Estimates, from a fitted model

For each compound: ML-estimated characteristic Debye temperature [K]; ML-estimated total thermal conductivity [W/(cm K)]
EuBiSSeO, 210 0.0120
HoAl2Ga5, 290 0.268
KLi2AuN2, 270 0.0245
NiP0.9As0.1S, 430 0.116
DyMgGe, 330 0.124
ErSbO, 230 0.135
HoTc2, 240 0.146
Sr5In4Bi5, 150 0.0427
CuBSb2, 280 0.275
CoCrSrSb, 270 0.0331
Nb2FeF, 350 0.098
TlCo3N, 300 0.076
Se0.98Ge0.02, 150 0.0126
Sr0.8Ga0.2PPd3, 240 0.141
A15 Ti3Pd, 340 0.129
Ce0.95Eu0.05Cu2.2P2, 310 0.0216
Re0.04Mo0.96 (Im-3m), 450 1.12
Lu0.8Yb0.2TlCu4, 260 0.152
MnSe1.5Te0.5 (Pa-3), 230 0.0164
Au0.68Pt0.32Te2, 180 0.0125
ZnN, 450 0.082
DyOs2O2, 290 0.152
Mn3Ge2Te6, 160 0.0160
NaLaBr3Cl, 180 0.0082